# Neural-network predictions for known or invented materials

Formula  Space group  System  Theory  Remark  Result
triclinic H₂₇C₂₄SN₄  P1̄, #2  -  ML-r2SCAN+rVV10  -  shear modulus G 5.7 GPa
Fdd2 Ba3P4(110) on P3121 Se(10-10)  -  -  ML-r2SCAN+rVV10 with HSE06 band edges  -  valence band offset (Ba₃P₄ relative to Se) 0.20 eV
amorphous SiO₂/HfO₂ gate stack with 10.9×10¹⁴ cations/cm² in its PmO_x dipole layer  -  -  ML-r2SCAN  a learned potential made the glass; this method failed a lab check; the HfO2 is largely crystalline  threshold-voltage change (ΔVTH) -0.546 V
orthorhombic LaPtSn  Pnma, #62  (112)-oriented surface  ML-r2SCAN+rVV10  -  work function φ 3.48 eV
4H-CdBr₂(0001) grown on wurtz-stannite Cu₂MgSiSe₄(010)  -  -  ML-r2SCAN+rVV10 with HSE06 band edges  -  valence band offset (CdBr₂ relative to Cu₂MgSiSe₄) -2.23 eV
glassy Al₂O₃–Ga₂O₃ (62 mol% Al₂O₃, 38 mol% Ga₂O₃)  -  -  ML-r2SCAN+rVV10  a learned potential made the glass  density 3.98 g/cm^3
Ga5C3N  P63mc  Ga migration by the interstitial mechanism, charge: 3, path: the easiest  ML-HSE06 on a learned potential's paths  -  E_mig 0.66 eV
Ag(001) bonded to Si-terminated La₂SiO₅(010) (X1 oxyorthosilicate type)  -  -  ML-r2SCAN+rVV10  this method failed a lab check  work of separation (WoS) 0.67 J m⁻²
tetragonal scandium nickel borocarbide (ScNi₂B₂C)  P4/mmm, #123  -  ML-r2SCAN  -  plasma frequency 4.78 eV
monoclinic AlCdIn₂SnP₅  C2, #5  point defect Liᵢ  an ML model of the study of a defect (r2SCAN, against HSE06's band edges)  further charges may be stable  mid-gap defect formation energy in the most favourable chemical-potential limit 0.38 eV
glassy HfO₂–In₂O₃ (73.4 mol% HfO₂, 26.6 mol% In₂O₃)  -  -  ML-r2SCAN+rVV10  a learned potential made the glass  density 8.42 g/cm^3
interface of KSb₀.₅Ta₀.₅O₃ with BiLuO₃, pseudomorphic on SrTiO₃(001)  -  -  an ML model of a dielectric-dependent hybrid + spin-orbit coupling  this method failed a lab check  valence band offset (KTa₀.₅Sb₀.₅O₃ relative to BiLuO₃) -1.70 eV